Rough figures, taken from calculations and perturbed at random

crystal; symmetry; case; method; remark; result
4H-SiC; -; O on C's site next to a vacancy of Si; approximate HSE06; -; transition level for 0/-1 relative to the VBM 2.38 eV
bixbyite In2O3; Ia-3; C_O substitution; approximate HSE06; "C_O(+6) may not be converged; the host may rearrange around C_O(+4)"; +6/+4 thermodynamic level (from VBM) 1.88 eV
Hf0.5Zr0.5O2 in hafnia's polar orthorhombic form, with Hf and Zr in alternate (001) planes; -; F-on-O substitution paired with a vacancy left by a missing Zr atom at nearest-neighbour distance; approximate HSE06; "F_O–v_Zr(+1) can rearrange into a lower defect; the host may rearrange around F_O–v_Zr(+1); the host may rearrange around F_O–v_Zr(0); F_O–v_Zr can rearrange into a lower defect"; transition level above valence band (+1/0) 0.96 eV
alpha-quartz SiO2; -; nearest-neighbor pair of a N atom occupying an O site and Ga replacing a Si atom; approximate HSE06; -; position of the -1/-2 level above the VBM 6.06 eV
α-Al2O3; -; C on the O site paired with Zn at an Al site; approximate HSE06; C_O–Zn_Al(+3) has rearranged away from the named sites; thermodynamic charge transition level (+3/+2) from the valence band 2.7 eV
rutile (TiO2); -; F substituting for O next to an empty Ti lattice site; approximate HSE06; "sensitive to the host's soft mode; F_O–v_Ti(+2) can rearrange into a lower defect; the host may rearrange around F_O–v_Ti(+2); a lower state of F_O–v_Ti(+2) may be missing; the host may rearrange around F_O–v_Ti(+1); F_O–v_Ti can rearrange into a lower defect"; +2/+1 level relative to the VBM 0.4 eV
wurtzite BeO; P63mc; nearest-neighbor pair of the Be vacancy and B replacing a Be atom; approximate HSE06; -; (+1/0) level measured from the valence band maximum 0.99 eV
wurtzite GaN; -; one Si atom in place of a host Ga atom next to interstitial F; approximate HSE06; Si_Ga–F_i(+2) can rearrange into a lower defect; +2/0 charge-state transition energy above the VBM 0.41 eV
C; Fd-3m; P_C-S_C pair; approximate HSE06; -; position of the +2/+1 level above the VBM 2.26 eV
hafnon (HfSiO4); -; Si substituting for Hf as a nearest neighbour of the V_Hf defect; approximate HSE06; Si_Hf–v_Hf(-4) may not be converged; thermodynamic charge transition level (-2/-4) from the valence band 1.6 eV
rhombohedral LaAlO3; -; 1NN complex of the O monovacancy with a single Si atom replacing Al; approximate HSE06; -; transition level above valence band (+2/+1) 3.43 eV
β-Ga2O3; -; nearest-neighbour pair of substitutional Cl on the O site and Be on the Ga sublattice; approximate HSE06; -; ε(+2/+1) referenced to the valence band edge 0.63 eV
monoclinic ZrO2; -; Ca at a Zr site next to Nb substituting for Zr; approximate HSE06; the host may rearrange around Ca_Zr–Nb_Zr(+1); ε(+1/-1) − E_V 1.2 eV
zinc-blende ZnS; F-43m; Zn vacancy beside a vacancy on the S site; approximate HSE06; the host may rearrange around v_S–v_Zn(+2); location of ε(+2/0) above the valence band edge 0.51 eV
wurtzite AlN; P63mc; nearest-neighbor pair of an Al vacancy and Be on the Al site; approximate HSE06; Be_Al–v_Al can rearrange into a lower defect; thermodynamic -2/-3 level above the valence band 3.22 eV
HfO2; Pca21; nearest-neighbor pair of Si substituting for Hf and N substituting for O; approximate HSE06; -; transition level for +3/+1 relative to the VBM 2.17 eV